ML-r²SCAN+rVV10 predicts that a rhombohedral ZnInAsSe(11-20) slab (R3m) has an ionization energy of 5.4 eV.